Neural-network predictions for real and hypothetical materials (not calculations).

gallia in C2/m, C-for-O substitution (CO) by ML-DFT-HSE06 (remark: further charges may be stable) -> (+/0) level relative to the valence band maximum 2.33 eV
strontium tungsten oxide in I41/a, interstitial H (H_i) by ML-DFT-HSE06 (remark: further charges may be stable) -> (+/0) level relative to the valence band maximum 4.20 eV
In3FeO6 in Ia-3, Fe self-interstitial (Fe_i) by ML-DFT-HSE06 (remark: further charges may be stable) -> (+/0) level relative to the valence band maximum 2.86 eV
Ge4Se9 in Pca21, Br-for-Se substitution (BrSe) by ML-r²SCAN+rVV10 with HSE06 band edges (remark: further charges may be stable) -> (+/0) level relative to the valence band maximum 1.22 eV
aluminium oxide in R-3c, C-for-O substitution (CO) by ML-r²SCAN with HSE06 band edges (remark: further charges may be stable) -> (+/0) level relative to the valence band maximum 3.04 eV
calcium molybdenum oxide in I41/a, N-for-O substitution (NO) by ML-r²SCAN with HSE06 band edges (remark: further charges may be stable) -> (+/0) level relative to the valence band maximum 1.96 eV
Ca2Te2S6 in P21/c, missing S atom (VS) by ML-DFT-HSE06 (remark: further charges may be stable) -> (+/0) level relative to the valence band maximum 0.73 eV
MgB9N in R-3m, O-for-N substitution (ON) by ML-DD-RSH-CAM (remark: further charges may be stable) -> (+/0) level relative to the valence band maximum 2.52 eV
Al4C2SeO in I-4, S-for-Se substitution (SSe) by ML-r²SCAN with HSE06 band edges (remark: further charges may be stable) -> (+/0) level relative to the valence band maximum 0.26 eV
Mg2AlSbN4 in Pmn21, missing N atom (VN) by ML-DD-RSH-CAM (remark: further charges may be stable) -> (+/0) level relative to the valence band maximum 3.46 eV
AgInS2 in R-3m, Sr on Ag's site by ML-DFT-HSE06 (remark: further charges may be stable) -> (+/0) level relative to the valence band maximum 0.88 eV
KBPO5F2 in Cc, Ca-for-K substitution (CaK) by ML-r²SCAN with HSE06 band edges (remark: further charges may be stable) -> (+/0) level relative to the valence band maximum 3.48 eV
Ca3TeS2 in P-31m, interstitial Te by ML-DFT-HSE06 (remark: further charges may be stable) -> (+/0) level relative to the valence band maximum 0.29 eV
K4Cd7Hg3Te6S6 in Pm, interstitial S by ML-r²SCAN with HSE06 band edges (remark: further charges may be stable) -> (+/0) level relative to the valence band maximum 0.16 eV
cubic magnesium dioxide, Cl-for-O substitution (ClO) by ML-r²SCAN with HSE06 band edges (remark: further charges may be stable) -> (+/0) level relative to the valence band maximum 2.05 eV
Hg2GeO4 in Fddd, N-for-O substitution (NO) by ML-r²SCAN+rVV10 with HSE06 band edges (remark: further charges may be stable) -> (+/0) level relative to the valence band maximum 0.69 eV
Ag2LaAlO4 in P21, N-for-O substitution (NO) by ML-DD-RSH-CAM (remark: further charges may be stable) -> (+/0) level relative to the valence band maximum 1.17 eV
SrAgAs in P63/mmc, missing As atom (VAs) by ML-DFT-HSE06 (remark: further charges may be stable) -> (+/0) level relative to the valence band maximum 0.51 eV
MgGeP2 in I-42d, O on P's site by ML-r²SCAN with HSE06 band edges (remark: further charges may be stable) -> (+/0) level relative to the valence band maximum 0.62 eV
Ba3As14 in R-3m, Ba-on-As antisite defect (BaAs) by ML-DD-RSH-CAM (remark: further charges may be stable) -> (+/0) level relative to the valence band maximum 0.77 eV
zinc indate in P21/c, In-on-Zn antisite defect (InZn) by ML-DD-RSH-CAM (remark: further charges may be stable) -> (+/0) level relative to the valence band maximum 3.58 eV
Cu2ZnSnS4 in I-42m, S vacancy by ML-DFT-HSE06 (remark: further charges may be stable) -> (+/0) level relative to the valence band maximum 0.05 eV
Sr7Zr(BO3)6 in R-3, Fe-for-Sr substitution (FeSr) by ML-DFT-HSE06 (remark: further charges may be stable) -> (+/0) level relative to the valence band maximum 2.10 eV
CsNaCaI3Br in Pmc21, S-for-Br substitution (SBr) by ML-DD-RSH-CAM (remark: further charges may be stable) -> (+/0) level relative to the valence band maximum 1.81 eV